Machine-learning estimates, not calculations

compound	space group	system	functional	remark	result
monoclinic HfO2	P21/c	Sr occupying one Hf site directly beside B at a site normally held by Hf	ML-predicted HSE06	-	binding energy (positive if they attract) (Fermi level at the conduction band's bottom) -0.11 eV
4H-SiC	-	iron atom at an interstitial site beside tin substituting for carbon	ML-predicted HSE06	-	binding energy (positive if they attract) (Fermi level at the conduction band's bottom) 0.28 eV
α-quartz SiO2	-	single S atom replacing O immediately neighbouring the Y_Si substitutional defect	ML-HSE06	-	fixed-charge binding energy for S_O(+1) + Y_Si(+1) → S_O–Y_Si(+2) 3.55 eV
Si-I	-	nearest-neighbor pair of interstitial Co and a vacancy on the Si site	ML-HSE06	-	neutral-state association energy 2.11 eV
monoclinic ZrO2	P21/c	Ba_Zr substitution next to an extra, interstitial F atom	ML-estimated HSE06	shallow levels aren't counted	-1/-3 thermodynamic level (from VBM) 2.28 eV
beta-Ga2O3	-	nearest-neighbour configuration of Si at a site normally held by O and substitutional Sn on the Ga site	estimated HSE06	-	E_B (neutral) 1.35 eV
hexagonal GaN	-	missing N atom next to a Ga interstitial	ML-predicted HSE06	shallow levels aren't counted	ε(+4/+3) − E_V 0.87 eV
rutile GeO2	P42/mnm	1NN complex of the Si_Ge substitutional defect with a single Cl atom replacing O	estimated HSE06	-	binding energy of the neutral pair -0.03 eV
α-Al2O3	-	sulfur in place of one oxygen atom beside substitutional lithium on the aluminum sublattice	surrogate HSE06	-	fixed-charge binding energy for Li_Al(+1) + S_O(+4) → Li_Al–S_O(+5) 5.04 eV
Hf0.5Zr0.5O2 in hafnia's polar orthorhombic form, with Hf and Zr in alternate (001) planes	-	one F atom in an interstitial position directly beside one Y atom in place of a host Zr atom	ML-estimated HSE06	-	binding energy of the neutral pair 1.04 eV
InGaZnO4	P2/m	nearest-neighbor pair of interstitial gallium and lanthanum in place of one zinc atom, an ordered alloy	ML-estimated HSE06	-	charge-neutral pair binding energy -0.08 eV
h-BN	P63/mmc	C on N's site next to Zr on B's site	ML-HSE06	-	binding energy (positive if they attract) (between neutral defects) 3.15 eV